Task: estimate the ML-hybrid DFT (HSE06) result for Ca5In4Sb2As4 in P21.
Answer: predicted band gap 0.90 eV

Q: What does ML-G0W0 with spin-orbit coupling give for Dy3Au3Bi4 in I-43d (remark: 4f levels left out)?
A: The predicted band gap is 0.57 eV.

Q: What does ML-hybrid DFT (HSE06) give for Cs2PuBr4 in C2/m?
A: The predicted band gap is 0.47 eV.

Q: What does ML-DD-r²SCANH with spin-orbit coupling give for RaCuScS₃ in Cmcm?
A: The predicted band gap is 2.04 eV.

Task: estimate the ML-hybrid DFT (HSE06) result for RbCr₂₃O₃₄ in Amm2.
Answer: predicted band gap 1.95 eV

Q: What does ML-hybrid DFT (HSE06) give for Cs₂LaGdO₄ in P3̄m1?
A: The predicted band gap is 4.17 eV.

Task: estimate the ML-hybrid DFT (HSE06) result for Zr₂N₂Po in I4/mmm.
Answer: predicted band gap 0.33 eV

Task: estimate the ML-hybrid DFT (HSE06) result for BiSb₃S₆ in P2₁/m.
Answer: predicted band gap 1.37 eV